Machine-learning estimates, not calculations

Compound & Theory & Remark & Result \\
\hline
L12 ScRh3(110)/rhombohedral Ga2O3(01-12) junction & estimated r2SCAN+rVV10 & this method failed a lab check: work of separation & work per unit area to separate the interface into two free surfaces 2.42 J m⁻² \\
tetragonal Zr2Si(001)/rhombohedral KHoS2(0001) junction & estimated r2SCAN+rVV10 & this method failed a lab check: work of separation & work per unit area to separate the interface into two free surfaces 0.38 J m⁻² \\
orthorhombic PtGe(001)/tetragonal ZnSiAs2(100) junction & estimated r2SCAN+rVV10 & this method failed a lab check: work of separation & work per unit area to separate the interface into two free surfaces 1.5 J m⁻² \\
P63/m Ti3Se4(10-10) on Fm-3m Ir(111) & estimated r2SCAN+rVV10 & - & work per unit area to separate the interface into two free surfaces 2.48 J m⁻² \\
P63/mmc Ho(0001) on I4/mmm NbGa3(101) & estimated r2SCAN+rVV10 & - & work per unit area to separate the interface into two free surfaces 3.21 J m⁻² \\
B2 VTc(110)/cubic FeNi3(110) junction & estimated r2SCAN+rVV10 & - & work per unit area to separate the interface into two free surfaces 5.21 J m⁻² \\
R-3m BaNiF6(11-20) on R-3m RbHoSe2(10-14) & estimated r2SCAN+rVV10 & - & work per unit area to separate the interface into two free surfaces 0.88 J m⁻² \\
trigonal Ta2C(0001)/rhombohedral RbLuSe2(10-14) junction & estimated r2SCAN+rVV10 & this method failed a lab check: work of separation & work per unit area to separate the interface into two free surfaces 1.15 J m⁻² \\
rutile IrO2(100)/orthorhombic AgCuS(010) junction & estimated r2SCAN+rVV10 & this method failed a lab check: work of separation & work per unit area to separate the interface into two free surfaces 1.47 J m⁻² \\
cubic MgPd(111)/cubic ZrB12(100) junction & estimated r2SCAN+rVV10 & - & work per unit area to separate the interface into two free surfaces 2.81 J m⁻² \\
fcc Pt(100)/orthorhombic BaTiO3(100) junction & estimated r2SCAN+rVV10 & this method failed a lab check: work of separation & work per unit area to separate the interface into two free surfaces 2.14 J m⁻² \\
Cu(001)/X2 oxyorthosilicate-structured Y2SiO5(−111) & estimated r2SCAN+rVV10 & this method failed a lab check: a work of adhesion's change between two substrates & reversible work per unit area to separate the interface into two free surfaces 1.06 J m⁻² \\
cubic MgAg(110)/cubic NbO(110) junction & estimated r2SCAN+rVV10 & - & work per unit area to separate the interface into two free surfaces 1.61 J m⁻² \\
cubic CaS(100)/cubic BaSnO3(110) junction & estimated r2SCAN+rVV10 & - & work per unit area to separate the interface into two free surfaces 0.93 J m⁻² \\
c-BN(110)/orthorhombic MgTi2O5(001) junction & estimated r2SCAN+rVV10 & - & work per unit area to separate the interface into two free surfaces 1.92 J m⁻² \\
Pnma BaCu2Se2(101) on R-3m GeSb2Te4(0001) & estimated r2SCAN+rVV10 & - & work per unit area to separate the interface into two free surfaces 0.39 J m⁻² \\
Nb(110)/ruthenium diboride-structured RuB2(110) & estimated r2SCAN+rVV10 & this method has passed no lab check, and failed one on pairs that react & reversible work per unit area to separate the interface into two free surfaces 4.98 J m⁻² \\
hexagonal WSe2(0001)/tetragonal BaTiO3(110) junction & estimated r2SCAN+rVV10 & - & work per unit area to separate the interface into two free surfaces 0.32 J m⁻² \\
CrB-type NiB(010)/β-PbF2(111) junction & estimated r2SCAN+rVV10 & this method failed a lab check: work of separation & work per unit area to separate the interface into two free surfaces 0.71 J m⁻² \\
orthorhombic W2C(111)/tetragonal TaP(103) junction & estimated r2SCAN+rVV10 & - & work per unit area to separate the interface into two free surfaces 3.5 J m⁻² \\
NaCl-type ThGe(100)/hexagonal BN(0001) junction & estimated r2SCAN+rVV10 & this method failed a lab check: work of separation & work per unit area to separate the interface into two free surfaces 0.4 J m⁻² \\
bcc V(110)/monoclinic Ir4Si5(10-1) junction & estimated r2SCAN+rVV10 & - & work per unit area to separate the interface into two free surfaces 4.35 J m⁻² \\
bcc Ta(110)/B2 YAg(110) junction & estimated r2SCAN+rVV10 & - & work per unit area to separate the interface into two free surfaces 2.96 J m⁻² \\
orthorhombic CuTe(001)/MAX-phase Zr2InN(0001) junction & estimated r2SCAN+rVV10 & - & work per unit area to separate the interface into two free surfaces 2.34 J m⁻² \\